## Ba6Mg5Ag (space group Cmmm)
ML-r²SCAN results
electrical resistivity at 300 K: 56 micro-ohm cm

## PdZnBi (space group F-43m)
ML-r²SCAN results
electrical resistivity at 300 K: 17.7 micro-ohm cm